Cl4K2Pb (Pbam, no. 55) was studied in ML-r2SCAN+rVV10, where its estimated energy gap equals 3.9 eV.
Ni2Pt6W (C2/m, no. 12) was studied in ML-DFT (r2SCAN), where its estimated energy gap equals 0.0 eV.
AuIn4Sr (Pmma, no. 51) was studied in ML-DFT (r2SCAN), where its estimated energy gap equals 0.0 eV.
Within ML-OFR2, Bi2Mn (P63/mmc, no. 194) is found to have an estimated energy gap of 0.0 eV.